# Output of a DFT surrogate for materials that may not exist (not calculations)

When ordered NiGe₀.₂₅Si₀.₇₅ [Pm, No. 6] is calculated with ML-r2SCAN, the reflectivity (650 nm) is 51 %. When Ag3GaSe8 [C2/m] is calculated with ML-r²SCAN+rVV10, the reflectivity (650 nm) is 49 %. We ran ML-r2SCAN on SrAl₃Si [I4mm, No. 107] and found that its reflectivity (650 nm) is 54 %. When Ta₆C₃N [R3, No. 146] is calculated with ML-r2SCAN, the reflectivity (650 nm) is 53 %. When Sc₂Rh₄GaIn [R3̄m, No. 166] is calculated with ML-r2SCAN, the reflectivity (650 nm) is 53 %. When Mg2Pd9Sn [I4mm] is calculated with ML-r2SCAN, the reflectivity (650 nm) is 64 %. When Sr₃La₁₃In₂₀Ga₄ [Pmm2, No. 25] is calculated with ML-r2SCAN, the reflectivity (650 nm) is 58 %. When Pt₂Si [Fmmm, No. 69] is calculated with ML-r2SCAN, the reflectivity (650 nm) is 59 %.